* PdAgAu6 (#38), (0 1 0) slab: ML-RPBE CO adsorption energy using the revised PBE functional of Hammer, Hansen and Nørskov -0.46 eV
* ordered ZnSe0.2S0.8 (#119), point defect S_i: ML-HSE06 (remark: further charges may be stable) (0/+1) charge transition level above the VBM 0.48 eV
* Sc2TiIn (Cmcm): ML-r2SCAN shear modulus 43.3 GPa
* largely disordered LaMg–Al2O3 interface: ML-r2SCAN (remark: a learned potential made the glass) W_sep (unrelaxed) 3.20 J/m²
* La3AcSi4O13 (#2): ML-r2SCAN static εr 13.6
* TaTi3Fe3RuRh8 (#1): ML-r2SCAN incompressibility 223 GPa
* Li4La3AcF16 (#81): ML-r2SCAN incompressibility 71 GPa
* C6H12Cl2MnSe2 (#36), (1 1 0) slab, from the bulk band edges: ML-r2SCAN+rVV10 E_vac − E_VBM 5.03 eV
* YTe on CdS(10-10): ML-r2SCAN interfacial energy γ -1.39 J/m²
* CaBi4Si3O13 (#147): ML-r2SCAN+rVV10 incompressibility 75 GPa
* trigonal SrMg2As2(0001)/cubic Mg2Sn(111) heterointerface: ML-r2SCAN+rVV10 with HSE06 band edges valence band offset ΔEv (positive if lower in Mg2Sn) -1.09 eV
* Ba5In4S4Se7 (#44): ML-r2SCAN+rVV10 effective mass (holes) 1.22 mₑ
* Zn(0001) on BaF2(111) (fluorite structure): ML-r2SCAN+rVV10 (remark: this method failed a lab check) separation work 0.39 J/m²
* InPF6 (#148): ML-r2SCAN (remark: without LO-TO splitting) ω_max(Γ) 803 cm⁻¹
* Ca2CuFeO3S (#129), (1 0 0) slab, from the bulk band edges: ML-r2SCAN E_vac − E_VBM 3.71 eV
* Os–ZrO2 interface: ML-r2SCAN (remark: a learned potential made the glass; this method failed a lab check) effective work function (EWF) 4.48 eV
* Co2S (#160): ML-r2SCAN incompressibility 84 GPa
* amorphous Co73Pb12C9Ta6: ML-r2SCAN (remark: a learned potential made the glass) formation energy E_f 0.23 eV per atom
* ordered AlSb0.5As0.5 (#122), point defect Sb_i: ML-r2SCAN+rVV10 with HSE06 band edges (remark: further charges may be stable) acceptor ionization energy (-1/0) 1.05 eV
* Ni3Ta on amorphous HfO2: ML-r2SCAN (remark: a learned potential made the glass; this method failed a lab check) effective work function (EWF) 4.10 eV
* Nb2S9 (#2), point defect N_S, in the growth that favours it most: ML-r2SCAN+rVV10 with HSE06 band edges (remark: further charges may be stable) midgap formation energy 2.33 eV
* Rh (#225), Mn in dilute solid solution: ML-r2SCAN enthalpy of solution from the pure element -0.84 eV
* Pd(111) bonded to SrO(110): ML-r2SCAN+rVV10 with HSE06 band edges Schottky barrier Φn 2.37 eV
* YB3O6 (#72), point defect Sn_Y: ML-HSE06 (remark: further charges may be stable) acceptor ionization energy (-1/0) 2.72 eV
* Sr2CaRuO6 (#6), (1 0 -3) slab: ML-r2SCAN surface energy per unit area 0.88 J/m²
* TaFe2Te4 (#71): ML-r2SCAN shear modulus 19.2 GPa
* two-layer TaRhS4: ML-r2SCAN+rVV10 (remark: this method failed a lab check) work of adhesion (Wad) 0.332 J/m²
* Hf4Sn4Pb3O22 (P21/m): ML-r2SCAN+rVV10, averaged at 300 K average hole effective mass 3.9 mₑ
* monolayer WSe2 on Sb(01-12): ML-r2SCAN+rVV10 Wad (unrelaxed) 0.35 J/m²
* SiO2/HfO2 (amorphous, oxide dipole layer with Li/Nb = 75/25): ML-r2SCAN (remark: a learned potential made the glass; this method failed a lab check; the HfO2 is largely crystalline) shift in threshold voltage -0.805 V
* amorphous LuPOx (Lu:P = 63:37): ML-r2SCAN+rVV10 (remark: a learned potential made the glass) density (d) 6.71 g cm⁻³
* Co3Si2 (#43): ML-optB86b-vdW estimated band gap 0.00 eV